orthorhombic InCo2Ge4Te3Pt6 [Amm2, orthorhombic], neutral cobalt vacancy, Co-rich | ML-r²SCAN | defect formation energy 0.46 eV